| compound | symmetry | functional | longitudinal elastic wave velocity (v$_l$) [km/s] |
|---|---|---|---|
| SrMnAl2Ge | P4/mmm | ML-r²SCAN | 5.21 |
| La12 Sb3 Se6 Te2 V1 | #12 | ML-r2SCAN+rVV10 | 4.13 |
| Ag3 Al3 Ga2 Mg4 Sr3 | #1 | ML-r²SCAN | 4.25 |
| AgV4N7 | Pmn21 | ML-r²SCAN | 5.44 |
| ZrPtAl | P-62m | ML-r²SCAN | 4.98 |
| Bi4 La4 O15 Sr1 Ti1 | #65 | ML-r²SCAN | 4.49 |
| GdRbF7 | P21/c | ML-r²SCAN | 3.13 |
| Eu7Al3Ag4Sn2 | Cmcm | ML-r²SCAN | 3.19 |
| barium calcium indium arsenide Ba$_2$CaIn$_2$As$_4$ | #12 | ML-r2SCAN+rVV10 | 3.73 |
| strontium rhodium boride Sr$_2$Rh$_5$B$_4$ | #65 | ML-r²SCAN | 6.04 |
| lead gadolinium oxide Pb$_2$Gd$_{22}$O$_{35}$ | #10 | ML-r²SCAN | 4.79 |
| Co3 Cr16 Hf9 W2 Zr36 | #8 | ML-r²SCAN | 4.43 |
| AgNi2Zn4 | R-3m | ML-r²SCAN | 4.53 |
| Co3 Fe1 Mn1 N8 Ru3 | #44 | ML-r²SCAN | 6.71 |
| intermetallic ZrIrInAl | #119 | ML-r²SCAN | 4.72 |
| intermetallic La$_4$Co$_2$Ag | #63 | ML-r²SCAN | 2.83 |